Crystal	Space group	Theory	Remark	Minimum lattice thermal conductivity [W/(m K)]
Ge3La2Pd	Pmm2, no. 25	ML-r²SCAN	probably metallic, and in good metals electrons carry most of the heat	0.625
AsPtSi	P-62m, no. 189	ML-r²SCAN	probably metallic, and in good metals electrons carry most of the heat	0.784
NiSnTh	Pnma, no. 62	ML-r²SCAN	probably metallic, and in good metals electrons carry most of the heat	0.575
Mg2Sc7SnPt6	Fm-3m	ML-r²SCAN	probably metallic, and in good metals electrons carry most of the heat	0.676
Pt7S18Sr2	P-1, no. 2	ML-r²SCAN	-	0.561
VMg7	Fm-3m	ML-r²SCAN	probably metallic, and in good metals electrons carry most of the heat	0.93
PtRhSi4	I41/amd, no. 141	ML-r²SCAN	probably metallic, and in good metals electrons carry most of the heat	0.90
RhTeY	P63/mmc, no. 194	ML-r²SCAN	probably metallic, and in good metals electrons carry most of the heat	0.568